# Approximate values from a learned model for materials that may not exist (not first-principles results)

Sr₂Ge in Pnma, #62, Srᵢ / ML-r2SCAN with HSE06 band edges (remark: further charges may be stable) / (+1/0) donor level above the valence band: 0.77 eV
Zn₂SnO₄ in P4₁22, #91, Sb_Sn / ML-r2SCAN with HSE06 band edges (remark: further charges may be stable) / (+1/0) donor level above the valence band: 3.27 eV
Na₆Hf₂O₇ in I4₁32, #214, Cl_O / ML-HSE06 (remark: further charges may be stable) / (+1/0) donor level above the valence band: 4.69 eV
pyrite-type MgO₂, N_O / ML-r2SCAN with HSE06 band edges (remark: further charges may be stable) / (+1/0) donor level above the valence band: 1.43 eV